Estimates, from a fitted model

For each compound: ML-estimated heat of formation [eV/at.]; ML-estimated Debye temperature θ_D [kelvins]; ML-estimated bulk modulus [GPa]; ML-estimated highest phonon frequency [meV]
TlH3N2: 0.15, 199, 19.0, 360
GdCu3Sb2P3: -0.45, 276, 82, 44
Ag7.28Cs0.72GeS6: -0.31, 170, 42.7, 48
P2Te3: 0.04, 176, 27.5, 40
Re2Bi4O13 [P-1, #2]: -1.49, 260, 52, 120
Cd2Si: 0.02, 273, 63, 26
Co4.64Mo8.36: -0.01, 437, 270, 39
RuGe2: -0.27, 444, 169, 38
ZnTm2O4: -3.33, 391, 141, 82
BePbO3: -1.74, 424, 158, 100
RbAs(HO2)2: -1.54, 260, 25.4, 280
EuFe2Cl8: -1.52, 181, 18.1, 46
Ba2NBr: -1.52, 187, 40.6, 42
Rb2GdCl5: -2.47, 179, 19.5, 31
CaAlSiTe4F: -1.17, 189, 31.1, 61
KBrO2F2: -1.14, 211, 16.5, 92